Estimated by a model fitted to DFT

ML-HSE06 gives the Te_Si-Li_i pair in diamond cubic Si a binding energy with the Fermi level at the conduction band's bottom of 0.43 eV.
estimated r2SCAN predicts that Ta_Sc bound to a nearest-neighbour Sc vacancy [-1] in Sc2O3 (bixbyite) has a migration barrier of 3.41 eV.
ML-estimated HSE06 predicts that a complex of the P_C substitutional defect and the Mo-on-Si substitution at nearest-neighbour separation in 4H-SiC (remark: shallow levels aren't counted) has a ε(+2/+1) referenced to the valence band edge of 0.98 eV.
ML-estimated HSE06 gives Na on Cd's site next to interstitial N in cubic CdTe a binding energy at E_F = the valence band's top of 1 eV.